Surrogate-model predictions

Formula; Symmetry; System; Method; Remark; Result
wurtzite AlN; -; complex of Mn replacing an Al atom and an extra, interstitial K atom; ML-HSE06; -; binding energy (positive if they attract) (Mn_Al(-1) + K_i(+1) → Mn_Al–K_i(0)) 0.9 eV
cubic Sc2O3; Ia-3; complex of the Cu interstitial and Ga occupying one Sc site at nearest-neighbour separation; ML-estimated HSE06; shallow levels aren't counted; +2/+1 ionization level above the VBM 2.4 eV
Si2N2O; -; As interstitial in charge state +3, orthorhombic; estimated r2SCAN; -; migration barrier 0.98 eV
Ga2O3; -; I_O bound to a nearest-neighbour O vacancy with charge +1, β-phase; ML-predicted r2SCAN; -; activation energy for migration 3.64 eV
sapphire (Al2O3); -; Ca_Al-O_i complex; ML-predicted HSE06; shallow levels aren't counted; -1/-3 level, VBM-referenced 4.65 eV
cubic Y2O3; Ia-3; complex of interstitial Cu and P occupying one Y site at nearest-neighbour separation; ML-HSE06; -; complex binding energy for total charge -3 2.05 eV
zinc-blende GaAs; F-43m; Ca_Ga-Cu_Ga complex; ML-predicted HSE06; -; binding energy (positive if they attract) (between neutral defects) 0.26 eV
silicon; -; H_i defect paired with interstitial K at nearest-neighbour distance; ML-predicted HSE06; shallow levels aren't counted; transition level above valence band (+2/0) 0.19 eV
monoclinic HfO2; P21/c; V_Hf-Cu_i complex; ML-predicted HSE06; shallow levels aren't counted; location of ε(-2/-3) above the valence band edge 3.59 eV
germanium; -; nearest-neighbour pair of one Si atom in place of a host Ge atom and one C atom in an interstitial position; surrogate HSE06; -; binding energy (positive if they attract) (Si_Ge(0) + C_i(0) → Si_Ge–C_i(0)) 0.52 eV
4H-SiC; -; Be on C's site next to In on C's site; estimated HSE06; shallow levels aren't counted; transition level above valence band (-2/-3) 2.94 eV
diamond; -; 1NN complex of the O interstitial with the Cr interstitial; ML-estimated HSE06; shallow levels aren't counted; transition level above valence band (+1/0) 2.67 eV